A machine-learned model estimated all of the following values to approximate the stated functional; they are not calculations or measurements. Some random noise has been added.

For a single Te atom replacing N directly beside the Cr-on-Ga substitution in wurtzite GaN, the pair binding energy (neutral charge states, negative if unbound) at the estimated HSE06 level of theory is about 1.3 eV.
The estimated HSE06 neutral-pair binding energy for the nearest-neighbour configuration of one Cu atom in place of a host Y atom and Te occupying one O site in Y2O3 (Ia-3) is 3.2 eV.
For the Mo_i defect in the first coordination shell of Te occupying one O site in θ-Al2O3, the defect binding energy (pair and separate parts all uncharged, positive means bound) at the estimated HSE06 level of theory is -0.57 eV.
Note on an extra Hf atom between lattice sites paired with one vanadium atom in an interstitial position at nearest-neighbour distance in Al2O3 (C2/m): binding energy (separated minus paired, all defects neutral) with estimated HSE06 is 0.8 eV.
For the binding energy (energy released when two neutral defects form a neutral pair) of N at a site normally held by F paired with substitutional N on the F site at nearest-neighbour distance in fluorite CaF2, estimated HSE06 yields 6.3 eV.
Our estimated HSE06 estimate of the pairing energy (isolated neutral defects minus neutral pair, positive if bound) for an interstitial Co atom adjacent to Te substituting for O in Hf0.5Zr0.5O2 in hafnia's polar orthorhombic form, with Hf and Zr in alternate (001) planes is 0.4 eV.
The estimated HSE06 number for the pair binding energy of Nb substituting for Ga and Si on the O sublattice in adjacent positions in the Ga2O3 (C2/m) lattice (remark: all defects neutral) is about 1.02 eV.
The short answer is that the estimated HSE06 pair binding strength (energy by which the neutral pair lies below its separate neutral constituents) for the nearest-neighbour pair of one Cu atom in an interstitial position and substitutional Mg on the Ge site in rutile GeO2 is 4.3 eV.
What does estimated HSE06 give for the neutral-pair binding energy of an adsorbed Ru atom with one Te atom in place of a host Se atom as its nearest neighbour in monolayer WSe2? about 0.87 eV.
Estimated HSE06 pair binding strength (energy by which the neutral pair lies below its separate neutral constituents) for a defect pair in 4H-SiC with Sb on the C sublattice next to the Au_i defect: 2.0 eV.
The estimated HSE06 number for the neutral-state binding energy of the 1NN complex of a single H interstitial with the Bi_Cd substitutional defect in zinc-blende CdTe is 1.5 eV.
This section concerns a complex of one Pt atom in an interstitial position and one Zn atom in an interstitial position at nearest-neighbour separation in AlN (P63mc), whose neutral binding energy (referenced to the two isolated neutral defects, positive if pairing is favoured) in estimated HSE06 is 1.7 eV.
With the estimated HSE06 functional, the pairwise binding energy for zinc-blende ZnSe containing the As-on-Zn substitution and one Al atom in place of a host Zn atom as nearest neighbours (remark: all defects neutral) works out to 0.7 eV.
The estimated HSE06 result for the binding energy (energy released when two neutral defects form a neutral pair) of the first-neighbour pair formed by a vacancy left by a missing O atom and the Nb interstitial in crystalline InGaZnO4, with Ga and Zn ordered in rows is 1.58 eV.
In the estimated HSE06 description of a vacancy left by a missing La atom in rhombohedral LaAlO3 after capturing interstitial Co, the defect-pair binding energy (all species neutral, positive for attraction) is 6.13 eV.
The estimated HSE06 result for the defect-defect binding energy of the nearest-neighbour configuration of an interstitial Ni atom and the Au-on-Ti substitution in rutile TiO2 (remark: all defects neutral) is 2.8 eV.
In estimated HSE06, the defect-pair binding energy associated with Cd at a site normally held by Cu next to As at a site normally held by O in cuprite Cu2O (remark: all defects neutral) is 1.4 eV.
Note on the nearest-neighbour configuration of N occupying one As site and the Pd_i defect in zinc-blende GaAs: binding energy (separated minus paired, all defects neutral) with estimated HSE06 is 0.8 eV.
